None of the values below was calculated or measured; each is a machine-learned estimate of what the named method would yield. Some random noise has been added.

ML-predicted HSE06 predicts the pairwise binding energy for an extra Cr atom on the monolayer paired with Se occupying one S site at nearest-neighbour distance in monolayer WS2 (remark: all defects neutral) to be 0.70 eV.
Turning to Co(0001) in contact with CaF2(111) (fluorite structure) across an interface containing N at 3.9 atoms per nm² (remark: this method failed a lab check: a work of adhesion's change between two substrates), the ML-predicted r2SCAN+rVV10 relaxed interfacial work of separation amounts to 0.4 J/m2.
Method: ML-predicted r2SCAN; property: work of adhesion (energy per area to part the interface into relaxed surfaces, leaving the impurity where the energy is lower); structure: the Ga(010)/Sr-ended SrVO3(001) (cubic perovskite structure) interface after the addition of H at a dose of 4.1e14 cm^-2 (remark: not checked against measurements); value: 0.8 J/m².
Evaluating the interface segregation energy (referenced to the dopant inside the semiconductor, negative if the best interface site attracts it) for Pt at an interstitial site at the boundary between Ge(001) and a film of Ti5Si3 (remark: an idealized interface) with ML-predicted r2SCAN gives -2.51 eV.
With the ML-predicted r2SCAN+rVV10 functional, the interfacial work of separation (both surfaces relaxed, impurity retained by the one that binds it more strongly) for Ir(111) in contact with antifluorite-type Na2O(111) across an interface containing 5.8 atoms of Cr per square nanometre (remark: this method failed a lab check: a work of adhesion's change between two substrates) works out to 2.64 J/m2.
Here the segregation energy (negative when the best interface site is more stable than a site inside the semiconductor) for a single Ru interstitial at the interface of Si(001) with an overlayer of NbRh3 (remark: an idealized interface) is given by ML-predicted r2SCAN as -2.40 eV.
Modelling the Li interstitial and Ti on the Zn sublattice side by side in wurtzite ZnO with ML-predicted HSE06, one finds that the neutral-pair binding energy (positive when the pair is more stable than its separate neutral parts) is about 0.1 eV.
The predicted relaxed film-substrate work of separation for Al-ended V2AlC(0001) (211 MAX structure) covered first with 8.0e14 B atoms per square centimetre and then with Cu(001) (remark: not checked against measurements), using ML-predicted r2SCAN, is about 2.32 J/m².
Estimated pair binding strength (energy by which the neutral pair lies below its separate neutral constituents) for the nearest-neighbour configuration of Ni on the W sublattice and substitutional Nb on the W site in bulk 2H-WSe2 (ML-predicted HSE06): about 0.07 eV.
The binding energy (energy released when two neutral defects form a neutral pair) that ML-predicted HSE06 assigns to SiGe, ordered as zinc blende (the real alloy is random) with Ag substituting for Si sitting right next to the Cr interstitial is 1.6 eV.
What does ML-predicted HSE06 give for the neutral complex binding energy of the nearest-neighbour configuration of the Si_O substitutional defect and one Ti atom in an interstitial position in rutile SnO2? -0.64 eV.
For reference, the ML-predicted r2SCAN interfacial work of separation (both surfaces relaxed, impurity retained by the one that binds it more strongly) for V-ended V2AlC(0001) (211 MAX structure) coated with V(110), with 11.3 Cl atoms per square nanometre at the boundary (remark: not checked against measurements) is 0.8 J/m².
